In3Hg2Ag3Te8 [P-4] was studied in ML-r²SCAN+rVV10, where its electron band mass equals 0.055 m_e.
Within ML-r²SCAN+rVV10, Pa2NaRbCs4S8 [P312] is found to have an electron band mass of 12.9 m_e.